Machine-learning estimates, not calculations

{"compound": "Ti5Si3(10-10) on a LiI(110) substrate", "method": "surrogate r2SCAN+rVV10", "remark": "this method failed a lab check: work of separation", "work of separation [J/m²]": 1.1}